Estimates for ideal, clean interfaces

Ni(111) on TiRe(111) was studied in surrogate r²SCAN+rVV10, where its work of interfacial separation equals 4.75 J/m^2.

Within surrogate r²SCAN+rVV10, V₃B₂(100) on AgCl(110) (remark: this method failed a lab check: work of separation) is found to have a work of interfacial separation of 2.68 J/m^2.

Within surrogate r²SCAN+rVV10, R-3m KNdS2(0001) on P-3m1 MgO2H2(0001) is found to have a work of interfacial separation of 0.26 J/m^2.

YF₃(010) on ZrCoBi(110) was studied in surrogate r²SCAN+rVV10, where its work of interfacial separation equals 0.7 J/m^2.

Within surrogate r²SCAN+rVV10, BaSnF₆(101̄0) on polar orthorhombic ZrO₂(100) is found to have a work of interfacial separation of 1.24 J/m^2.

I41md NbP(103) on Fm-3m PbTe(100) was studied in surrogate r²SCAN+rVV10 (remark: this method failed a lab check: work of separation), where its work of interfacial separation equals 0.72 J/m^2.

Within surrogate r²SCAN+rVV10, I4/mcm TiSb2(101) on I-42d AgGaSe2(101) (remark: this method failed a lab check: work of separation) is found to have a work of interfacial separation of 0.97 J/m^2.

BaMoO₃(111) on SrTl(110) was studied in surrogate r²SCAN+rVV10, where its work of interfacial separation equals 1.5 J/m^2.

Within surrogate r²SCAN+rVV10, the Cu₃Au(111)–Mo-terminated Mo₂B(001) interface (remark: this method has passed no lab check, and failed one on pairs that react) is found to have a work of separation (WoS) of 3.86 J/m^2.

Within surrogate r²SCAN+rVV10, SrO(100) on K₂HgO₂(001) is found to have a work of interfacial separation of 0.26 J/m^2.

NaInSe₂(112̄0) on SrF₂(110) was studied in surrogate r²SCAN+rVV10, where its work of interfacial separation equals 0.65 J/m^2.

Within surrogate r²SCAN+rVV10, I4/mmm Sr2TiO4(001) on I-42d CaGeN2(001) is found to have a work of interfacial separation of 1.76 J/m^2.

Within surrogate r²SCAN+rVV10, Zr₃Te(100) on Mo₃Ga(100) is found to have a work of interfacial separation of 3.84 J/m^2.

SrMg₂Sb₂(0001) on K₃Bi(101̄0) was studied in surrogate r²SCAN+rVV10, where its work of interfacial separation equals 0.48 J/m^2.

Within surrogate r²SCAN+rVV10, MgAl₂C₂(0001) on KZnF₃(100) is found to have a work of interfacial separation of 1.41 J/m^2.

Within surrogate r²SCAN+rVV10, LaPd₃(110) on YB₁₂(110) is found to have a work of interfacial separation of 3.34 J/m^2.

Cu(110) on Ac(111) was studied in surrogate r²SCAN+rVV10, where its work of interfacial separation equals 2.79 J/m^2.

Within surrogate r²SCAN+rVV10, hexagonal NbN(101̄0) on In(001) is found to have a work of interfacial separation of 1.33 J/m^2.

Within surrogate r²SCAN+rVV10, Pm-3m LaPb3(111) on P-6m2 TaN(10-10) is found to have a work of interfacial separation of 1.2 J/m^2.

Within surrogate r²SCAN+rVV10, AlInN₂(100) [wurtzite (11-20)] on SiS₂(010) is found to have a work of interfacial separation of 0.53 J/m^2.

Within surrogate r²SCAN+rVV10, CuAu(110) on cubic HfO₂(111) (remark: this method failed a lab check: work of separation) is found to have a work of interfacial separation of 0.87 J/m^2.

WTe₂(001) on SrAg₅(112̄1) was studied in surrogate r²SCAN+rVV10, where its work of interfacial separation equals 0.86 J/m^2.

LaMg(110) on MoO₃(100) was studied in surrogate r²SCAN+rVV10 (remark: this method failed a lab check: work of separation), where its work of interfacial separation equals 4.69 J/m^2.

WC(101̄0) on Al(111) was studied in surrogate r²SCAN+rVV10, where its work of interfacial separation equals 3.62 J/m^2.